Estimated by a model fitted to DFT

Task: estimate the ML-predicted HSE06 result for Ca in place of one Si atom paired with a Be_i interstitial in beta-Si3N4 (remark: shallow levels aren't counted).
Answer: 0/-2 charge-state transition energy above the VBM 4.85 eV

Task: estimate the ML-predicted HSE06 result for the Ag_Hf-V_O complex in monoclinic HfO2 (remark: shallow levels aren't counted).
Answer: E(+2/+1) − E_VBM 0.36 eV

Q: What does surrogate HSE06 give for Si on Al's site next to interstitial Cu in θ-Al2O3 (remark: shallow levels aren't counted)?
A: The ε(+4/+3) − E_V is 0.06 eV.

Q: What does estimated HSE06 give for the 1NN complex of one Zr atom in place of a host La atom with Na at an interstitial site in hexagonal La2O3 (P-3m1) (remark: shallow levels aren't counted)?
A: The thermodynamic -1/-2 level above the valence band is 5.26 eV.